Estimates from a network trained on simulations for known or invented materials (not first-principles results).

According to ML-r²SCAN with HSE06 band edges, the Al_Y defect in Y3AlO6 (Cmc2_1) (under the most favorable growth conditions for the defect) (remark: further charges may be stable) has a defect formation energy with EF halfway between the VBM and CBM of 1.84 eV.

According to ML-r²SCAN+rVV10, W8Sb16O47Se (P1) has an estimated electronic band gap of 1.48 eV.

At the ML-r²SCAN, quasi-harmonic to first order level, Sr3Ca2O5 (P3) shows a r2SCAN-calculated average linear thermal expansivity at T = 300 K of 12.8 10⁻⁶/K.

According to ML-DFT (r2SCAN), MoTeO5 (P1) has a hole effective mass mp* of 2.12 m_e.

At the ML-DFT (r2SCAN) level, the (101) surface of ZnFe6Ge6 (Immm) shows a r²SCAN adsorption energy of O of -0.24 eV.

At the ML-r²SCAN on a learned potential's paths level, aluminum diffusing interstitially in CoAl (Cmcm) (path: the easiest) shows a diffusion barrier of 0.70 eV.

At the ML-DFT (r2SCAN) level, amorphous Si46Ge35Zn14C5 oxide (remark: a learned potential made the glass) shows an εs of 5.35.

According to ML-r²SCAN with HSE06's shift, melt-quenched amorphous Te0.65Si0.35O2 (remark: a learned potential made the glass; this method failed a lab check) has an estimated Tauc band gap of 3.70 eV.

At the ML-DFT (r2SCAN) level, Sc3Al2Si4 (Fddd) shows a rigidity modulus of 66 GPa.

At the ML-DFT (r2SCAN) level, La3Zn4 (R-3) shows an estimated electronic band gap of 0.00 eV.

At the ML model of the study of a defect (r²SCAN, against HSE06's band edges) level, the Br_O defect in Pb4Zr3TiO12 (I4mm) (remark: further charges may be stable) shows a defect formation energy for a midgap Fermi level, minimized over the allowed atomic chemical potentials of 1.58 eV.

According to ML-DFT (r2SCAN), melt-quenched amorphous S0.75Zn0.15Ag0.1 (remark: a learned potential made the glass) has an εs of 10.8.

According to ML-r²SCAN with HSE06 band edges, F on O's site in Mg6HfO8 (Fm-3m) (in the growth that favours it most) (remark: further charges may be stable) has a defect formation energy with EF halfway between the VBM and CBM of -0.59 eV.

According to ML-r²SCAN+rVV10, C8H4B2S6 (10-1) (P2_1/c) has a surface energy of 0.14 J/m^2.

According to ML-DFT (r2SCAN), MnAu4Zn (Cmmm) has a K0 of 138 GPa.

According to ML-HSE06 + SOC, an AlAs0.0625Sb0.9375/InAs0.9375Sb0.0625 heterostructure (substrate: GaSb(110)) (remark: this method failed a lab check) has a conduction-band edge of InAs0.9375Sb0.0625 above that of AlAs0.0625Sb0.9375 of -1.40 eV.

At the ML-r²SCAN+rVV10 level, KTb5S8 (C2/m) shows a rigidity modulus of 23.0 GPa.

At the ML-DFT (r2SCAN) level, C4FeSe7 (C2) (remark: without LO-TO splitting) shows a maximum zone-center phonon frequency (no LO-TO splitting) of 1247 cm^-1.

According to ML-DFT (r2SCAN), La2Pt3Al4 (11-20) (P-62m) has a surface energy of 1.24 J/m^2.

According to ML-r²SCAN+rVV10 with HSE06 band edges, cobalt (0001) on top of beryllium aluminate (100) has a φBn of 5.12 eV.

According to ML-hybrid DFT (HSE06), Li2MnCr3S8 (Pmna) has an estimated electronic band gap of 0.28 eV.

At the ML-r²SCAN+rVV10 with HSE06 band edges level, the indium oxide (100) [Ia-3]/lanthanum gallate (101) [Pnma] heterointerface shows a valence-band edge of In2O3 above that of LaGaO3 of -0.02 eV.

According to ML-G0W0 with spin-orbit coupling, Hg3CdTe4 (P-43m) has an estimated electronic band gap of 0.19 eV.

At the ML-r²SCAN+rVV10 level, K2InFeTe4S (Fmm2) shows a rigidity modulus of 9.6 GPa.